Neural-network predictions for real and hypothetical materials (not calculations)

InGaMoO6 in P42nm (at 300 K) was studied in ML-r2SCAN meta-GGA, where its isotopically pure lattice thermal conductivity equals 6 W/(m K).

Within ML-r2SCAN meta-GGA, Zn4Al6O12Se in I-43m, no. 217 (calculated at 300 K) is found to have an isotopically pure lattice thermal conductivity of 16 W/(m K).

Ac2CeSeS2Br3 in P2_1/c, no. 14 (calculated at 300 K) was studied in ML-r2SCAN+rVV10, where its isotopically pure lattice thermal conductivity equals 1.0 W/(m K).

Within ML-r2SCAN meta-GGA, BeB2ON2 in Cmc21 (at 300 K) is found to have an isotopically pure lattice thermal conductivity of 137 W/(m K).

Within ML-r2SCAN meta-GGA, BaNa2O4 in I4_1/a, no. 88 (calculated at 300 K) is found to have an isotopically pure lattice thermal conductivity of 2.2 W/(m K).

SrPbGeO4 in P2_12_12_1, no. 19 (calculated at 300 K) was studied in ML-r2SCAN meta-GGA, where its isotopically pure lattice thermal conductivity equals 1.5 W/(m K).

Within ML-r2SCAN+rVV10, Au3SbS6 in Pmn2_1, no. 31 (calculated at 300 K) is found to have an isotopically pure lattice thermal conductivity of 2.5 W/(m K).

Within ML-r2SCAN meta-GGA, Ag2BeSiSe4 in I-4, no. 82 is found to have a mean lattice thermal conductivity with one isotope of each element at 300 K by the Boltzmann equation in r2SCAN of 0.8 W/(m K).

Sr3AlWN5 in P21 (at 300 K) was studied in ML-r2SCAN meta-GGA, where its isotopically pure lattice thermal conductivity equals 3.2 W/(m K).

Within ML-r2SCAN+rVV10, Cd3Se2S in P3m1 is found to have a mean lattice thermal conductivity with one isotope of each element at 300 K by the Boltzmann equation in r2SCAN of 6 W/(m K).

Within ML-r2SCAN meta-GGA, MgGdN2 in I4_1/amd, no. 141 is found to have a mean lattice thermal conductivity with one isotope of each element at 300 K by the Boltzmann equation in r2SCAN of 7 W/(m K).

Li3Hg2In3Te8 in P-4, no. 81 was studied in ML-r2SCAN+rVV10, where its mean lattice thermal conductivity with one isotope of each element at 300 K by the Boltzmann equation in r2SCAN equals 1.1 W/(m K).

Within ML-r2SCAN meta-GGA, Hf2ZrO6 in P42/mnm (at 300 K) is found to have an isotopically pure lattice thermal conductivity of 13 W/(m K).

SrYAuTeSe2 in Cmcm, no. 63 (temperature: 300) was studied in ML-r2SCAN+rVV10, where its mean lattice thermal conductivity with one isotope of each element at 300 K by the Boltzmann equation in r2SCAN equals 1.1 W/(m K).

Within ML-r2SCAN+rVV10, manganese(II) iodide in P6_3mc, no. 186 is found to have a mean lattice thermal conductivity with one isotope of each element at 300 K by the Boltzmann equation in r2SCAN of 1.8 W/(m K).

Within ML-r2SCAN meta-GGA, PSi8As7 in P2/m is found to have a mean lattice thermal conductivity with one isotope of each element at 300 K by the Boltzmann equation in r2SCAN of 27 W/(m K).

Ca3GeS in Pm-3m (at 300 K) was studied in ML-r2SCAN meta-GGA, where its isotopically pure lattice thermal conductivity equals 2.8 W/(m K).

Within ML-r2SCAN meta-GGA, MgZnSi2As4 in I-4 (at 300 K) is found to have an isotopically pure lattice thermal conductivity of 17 W/(m K).

Ca3CdON2 in P4/mmm, no. 123 was studied in ML-r2SCAN meta-GGA, where its mean lattice thermal conductivity with one isotope of each element at 300 K by the Boltzmann equation in r2SCAN equals 9 W/(m K).

LiAlSi2N4 in P2_1, no. 4 was studied in ML-r2SCAN meta-GGA, where its mean lattice thermal conductivity with one isotope of each element at 300 K by the Boltzmann equation in r2SCAN equals 85 W/(m K).

Within ML-r2SCAN+U, InWO4 in P21/c (at 300 K) is found to have an isotopically pure lattice thermal conductivity of 8 W/(m K).

Li3P14H4Pb2N in Pnma, no. 62 (calculated at 300 K) was studied in ML-r2SCAN meta-GGA, where its isotopically pure lattice thermal conductivity equals 1.2 W/(m K).

CsMgTiInCl10 in P-1 (at 300 K) was studied in ML-r2SCAN+rVV10, where its isotopically pure lattice thermal conductivity equals 0.7 W/(m K).

Within ML-r2SCAN+rVV10, LiIn3Sb2Te2 in P-1 (at 300 K) is found to have an isotopically pure lattice thermal conductivity of 4 W/(m K).

Within ML-r2SCAN meta-GGA, Cs3Y3NpSe8 in R-3m, no. 166 (temperature: 300) is found to have a mean lattice thermal conductivity with one isotope of each element at 300 K by the Boltzmann equation in r2SCAN of 1.6 W/(m K).

HgGa4P4Se in R3m, no. 160 (calculated at 300 K) was studied in ML-r2SCAN meta-GGA, where its isotopically pure lattice thermal conductivity equals 5 W/(m K).

zinc antimonate in P-31m, no. 162 (calculated at 300 K) was studied in ML-r2SCAN+U, where its isotopically pure lattice thermal conductivity equals 8 W/(m K).

Ba2CaIrO6 in P21/c (at 300 K) was studied in ML-r2SCAN meta-GGA, where its isotopically pure lattice thermal conductivity equals 1.9 W/(m K).

Rb3SbTe4 in Cmc2_1, no. 36 was studied in ML-r2SCAN meta-GGA, where its mean lattice thermal conductivity with one isotope of each element at 300 K by the Boltzmann equation in r2SCAN equals 0.27 W/(m K).

PrZrCl7 in P2_1/c, no. 14 was studied in ML-r2SCAN+rVV10, where its mean lattice thermal conductivity with one isotope of each element at 300 K by the Boltzmann equation in r2SCAN equals 0.7 W/(m K).

CaZnOSe in P6_3mc, no. 186 (calculated at 300 K) was studied in ML-r2SCAN meta-GGA, where its isotopically pure lattice thermal conductivity equals 6 W/(m K).

Within ML-r2SCAN+rVV10, Ag2SrGeTe3Se in Cm (at 300 K) is found to have an isotopically pure lattice thermal conductivity of 0.4 W/(m K).